Surrogate-model predictions

Crystal, Theory, Remark, Result
hexagonal Cd(101̄1)/body-centered tetragonal In(001), surrogate r2SCAN+rVV10, -, work of interfacial separation 1 J/m2
cubic HfN(100)/orthorhombic BaSiO₃(001), surrogate r2SCAN+rVV10, this method failed a lab check: work of separation, work of interfacial separation 1.1 J/m2
rhombohedral Ba₂PCl(101̄4)/monoclinic Ag₂SiS₃(001), surrogate r2SCAN+rVV10, -, work of interfacial separation 1 J/m2
Pm-3m YZn(111) on C2/m SrBi2O4(100), surrogate r2SCAN+rVV10, this method failed a lab check: work of separation, work of interfacial separation 1.3 J/m2
interface between Sn(100) and MgCO₃(101̄4), surrogate r2SCAN+rVV10, this method failed a lab check: a work of adhesion's change between two substrates, work of separation (WoS) 0.3 J/m2
hexagonal Tc(101̄1)/cubic MgAg(110), surrogate r2SCAN+rVV10, -, work of interfacial separation 3 J/m2
tetragonal NbAs(001)/rhombohedral Ga₂O₃(101̄1), surrogate r2SCAN+rVV10, this method failed a lab check: work of separation, work of interfacial separation 3.4 J/m2
cubic Nb₃Pt(100)/orthorhombic TiSi(110), surrogate r2SCAN+rVV10, -, work of interfacial separation 4 J/m2
tetragonal TaO₂(101)/ferroelectric orthorhombic ZrO₂(210), surrogate r2SCAN+rVV10, this method failed a lab check: work of separation, work of interfacial separation 2.5 J/m2
cubic ScS(100)/cubic Cu₃Au(100), surrogate r2SCAN+rVV10, -, work of interfacial separation 1.6 J/m2
tetragonal TiAl₃(001)/tetragonal ZnGeP₂(100), surrogate r2SCAN+rVV10, this method failed a lab check: work of separation, work of interfacial separation 2.5 J/m2
cubic YMg(110)/hexagonal LaZn₅(0001), surrogate r2SCAN+rVV10, -, work of interfacial separation 2.6 J/m2
cubic Cs₂TeBr₆(100)/rhombohedral NaTlO₂(101̄4), surrogate r2SCAN+rVV10, -, work of interfacial separation 0.2 J/m2
γ-Li₃PO₄(100)/orthorhombic Ba₃P₄(010), surrogate r2SCAN+rVV10, -, work of interfacial separation 0.4 J/m2
Fm-3m NaCl(100) on P4/nmm LaSF(001), surrogate r2SCAN+rVV10, -, work of interfacial separation 0.7 J/m2
cubic ZrMo₂(100)/cubic LaMg(110), surrogate r2SCAN+rVV10, -, work of interfacial separation 2.7 J/m2